The following values are all machine-learning estimates of the named functional's results, rather than calculations or measurements. Some random noise has been added.

For the neutral-state binding energy for the nearest-neighbour pair of the Zn_i defect and Cl at an interstitial site in Cu2O, the ML-HSE06 value is 1.9 eV.
Turning to a defect pair in fluorite CeO2 with a single Ru interstitial next to Ag on the Ce sublattice, the ML-HSE06 neutral-pair binding energy amounts to 4.2 eV.
The short answer is that the ML-HSE06 pairing energy (isolated neutral defects minus neutral pair, positive if bound) for Si substituting for Se as a nearest neighbour of the Ti adatom in monolayer MoSe2 is about 1.8 eV.
Property: binding energy; system: the defect formed when the Se vacancy captures a single Mo interstitial in bulk 2H-WSe2 (remark: all defects neutral); ML-HSE06 value: 3.05 eV.
Based on ML-HSE06, the binding energy (separated minus paired, all defects neutral) for the Sr monovacancy in the first coordination shell of Ni at an interstitial site in SrTiO3 is estimated at about 4.1 eV.
The binding energy (energy released when two neutral defects form a neutral pair) for an interstitial F atom paired with a single vanadium interstitial at nearest-neighbour distance in In0.5Ga0.5As, with In and Ga in alternate (001) planes (the real alloy is mostly random), according to ML-HSE06, is 1.08 eV.
The ML-HSE06 result for the pair dissociation energy (energy needed to split the neutral pair into isolated neutral defects) of the first-neighbour pair formed by the N_i defect and vanadium occupying one B site in bulk hexagonal BN is 4.0 eV.
Within the ML-HSE06 approximation, the binding energy (separated minus paired, all defects neutral) for the S_i defect and a single Bi atom replacing O side by side in rutile TiO2 takes the value 1.34 eV.
For Ti on the Mg sublattice and one vanadium atom in an interstitial position in adjacent positions in the MgO lattice, the neutral binding energy (referenced to the two isolated neutral defects, positive if pairing is favoured) at the ML-HSE06 level of theory is 4.1 eV.
Checked the ML-HSE06 association energy (energy released on pairing, with all species neutral) for the nearest-neighbour configuration of a single Cu interstitial and a single Ag atom replacing Sc in Sc2O3 and got 5.3 eV.
The pair binding energy (neutral charge states, negative if unbound) that ML-HSE06 assigns to the Sb_O substitutional defect adjacent to a vacant O site in rutile GeO2 is about 1.6 eV.
ML-HSE06 predicts the pair binding energy for one S atom in place of a host O atom with Fe at an interstitial site as its nearest neighbour in HfO2 (Pca21) (remark: all defects neutral) to be 0.57 eV.
As for one H atom in place of a host O atom immediately neighbouring a single Co atom replacing Ce in CeO2 (Fm-3m), the pair binding energy (neutral charge states, negative if unbound) with ML-HSE06 comes out at 0.4 eV.
Using ML-HSE06, we find that the defect-defect binding energy for Be on the Cd sublattice and an extra Cl atom between lattice sites in adjacent positions in the CdTe (F-43m) lattice (remark: all defects neutral) is about 0.9 eV.
Estimated neutral-state binding energy for the first-neighbour pair formed by the Ca-on-Al substitution and interstitial H in wurtzite AlN (ML-HSE06): 4.4 eV.
When the nearest-neighbour pair of one Nb atom in an interstitial position and the V_O defect in SnO is treated with ML-HSE06, the pair binding strength (energy by which the neutral pair lies below its separate neutral constituents) is 0.2 eV.
The ML-HSE06 prediction for the binding energy (cost of moving the two defects far apart, all species neutral) of the 1NN complex of Sn occupying one Ge site with a single Ni interstitial in rutile GeO2 is 0.6 eV.
Using ML-HSE06, we find that the pair binding energy (neutral charge states, negative if unbound) for monolayer WS2 containing the Hf adatom and the Hf_W substitutional defect as nearest neighbours is 1.7 eV.
